Surrogate-model predictions for materials that may not exist

formula	space group	system	method	formation energy [eV]
monoclinic Al3Cu2Ba2	C2/m, #12	V_Cu×, Cu-rich	ML-r2SCAN	0.89